Estimated by a model fitted to DFT

{"compound": "Pd(111) coating on PdSi(111) (MnP structure)", "method": "ML-predicted r²SCAN+rVV10", "remark": "this method has passed no lab check, and failed one on pairs that react", "work of separation (WoS) [J m⁻²]": 3.73}
{"compound": "TcP3(100) grown on Tm2O2S(0001)", "method": "ML-predicted r²SCAN+rVV10", "work of interfacial separation [J m⁻²]": 1.2}
{"compound": "CoSi(110) grown on Hf3AlN(001)", "method": "ML-predicted r²SCAN+rVV10", "work of interfacial separation [J m⁻²]": 3.31}
{"compound": "BaAg5(0001) grown on Ti3AlN(111)", "method": "ML-predicted r²SCAN+rVV10", "work of interfacial separation [J m⁻²]": 2.65}
{"compound": "Ta2Se(001) grown on ZnWO4(010)", "method": "ML-predicted r²SCAN+rVV10", "remark": "this method failed a lab check: work of separation", "work of interfacial separation [J m⁻²]": 0.54}
{"compound": "P63mc MoN(11-20) on Pnnm PtGe2(010)", "method": "ML-predicted r²SCAN+rVV10", "work of interfacial separation [J m⁻²]": 2.42}
{"compound": "Pm-3m ScPt(111) on Pm-3m ZrRh3(100)", "method": "ML-predicted r²SCAN+rVV10", "work of interfacial separation [J m⁻²]": 3.95}
{"compound": "Ir(111) grown on CoSn(10-10)", "method": "ML-predicted r²SCAN+rVV10", "work of interfacial separation [J m⁻²]": 3.93}
{"compound": "I-43d Cu15Si4(100) on Pm-3m Ca3BiN(100)", "method": "ML-predicted r²SCAN+rVV10", "remark": "this method failed a lab check: work of separation", "work of interfacial separation [J m⁻²]": 1.71}
{"compound": "AlB2-type YSi2(11-20) grown on Sr2Sn(100)", "method": "ML-predicted r²SCAN+rVV10", "remark": "this method failed a lab check: work of separation", "work of interfacial separation [J m⁻²]": 0.89}
{"compound": "YCuS2(100) grown on LaSF(001)", "method": "ML-predicted r²SCAN+rVV10", "work of interfacial separation [J m⁻²]": 0.89}
{"compound": "TaTe2(20-1) grown on HfMo2(100)", "method": "ML-predicted r²SCAN+rVV10", "work of interfacial separation [J m⁻²]": 2.13}